Estimates, from a fitted model

In B2 Cu1 Ni2 the ML-estimated shear modulus is 90 GPa at room temperature.